# Predictions of a model fitted to DFT for real and hypothetical materials (not first-principles results)

With ML-r2SCAN, we obtain for triclinic C1 Cl2 La2 O4 Si1 (P-1) a predicted change in the smallest direct energy gap per unit volumetric strain of -2.4 eV. Calculations on Gd10Pb3Te3 (P-62m) with ML-r2SCAN yield an atomisation energy per atom including spin-orbit effects of 4.1 eV atom⁻¹.